Surrogate-model predictions for possibly hypothetical materials (not first-principles results).

monolayer WS2 on Cr(110) by ML-r2SCAN+rVV10 → energy per unit area to separate the interface into unrelaxed slabs 1.73 J m⁻²
Al (111) contact to single-layer GeS by ML-r2SCAN+rVV10 → energy per unit area to separate the interface into unrelaxed slabs 0.58 J m⁻²